These notes report only estimates from a machine-learned model of what the named methods would give, not calculations or measurements. Some random noise has been added.

The relaxed work of separation for a layer of Pt(001) on a substrate of thortveitite-type Y2Si2O7(110) with Ti at a coverage of 1/3 ML sandwiched between them (remark: this method failed a lab check: a work of adhesion's change between two substrates), according to ML-estimated r2SCAN+rVV10, is 1.9 J/m2.
The ML-estimated r2SCAN value of the interfacial work of separation for the Sn(100)-on-α-MoB-type WB(110) interface carrying 1.25 ML of Cl (remark: not checked against measurements) is 1.1 J/m².
Turning to W(110) deposited over B impurities at 1.1e15 cm⁻² on B-type pentoxide-type Nb2O5(111) (remark: this method failed a lab check: a work of adhesion's change between two substrates), the ML-estimated r2SCAN+rVV10 relaxed work of separation amounts to 1.5 J/m².
With exchange and correlation described by ML-estimated r2SCAN, the relaxed adhesion energy (work per area to split the interface, minimized over which surface keeps the impurity) for Pd(111) deposited over 8.9 atoms/nm² of B on B-type pentoxide-type Nb2O5(111) (remark: not checked against measurements) is 1.3 J/m².
Within the ML-estimated r2SCAN+rVV10 approximation, the relaxed separation work for an interface holding N at 0.40 monolayer coverage between In(101) and rutile-type RuO2(110) (remark: this method has passed no lab check, and failed one on pairs that react) takes the value about 1.8 J/m².
As for rhombohedral perovskite-type LaAlO3(10-14) coated with Ag(111), with 4.9e14 atoms/cm² of O at the boundary (remark: not checked against measurements), the separation energy per unit area (after relaxation, impurity kept on the side that minimizes the energy) with ML-estimated r2SCAN comes out at about 1.3 J/m².
In the ML-estimated r2SCAN+rVV10 description of an overlayer of Pd(111) on Pt-ended PtCoO2(0001) (delafossite structure) with N impurities at 1.3e15 cm⁻² at the buried interface (remark: this method has passed no lab check, and failed one on pairs that react), the relaxed separation energy per unit area is 1.04 J/m2.
If you need the relaxed work of separation for the Fe(110)-on-Al-ended γ-LiAlO2-type LiAlO2(101) interface carrying H at a dose of 4.8e14 cm^-2 (remark: not checked against measurements), ML-estimated r2SCAN gives 1.6 J/m2.
The ML-estimated r2SCAN value of the relaxed separation work for Cu(111) on rutile-type IrO2(101) with 6.1 atoms/nm² of O where the two meet (remark: not checked against measurements) is 2.0 J/m2.
Applied to Zr-ended ZrB2(0001) (aluminium diboride structure) covered first with Cr at 10.6 atoms per nm² and then with Sb(0001) (remark: this method has passed no lab check, and failed one on pairs that react), ML-estimated r2SCAN+rVV10 gives the relaxed work of separation as 3.27 J/m2.
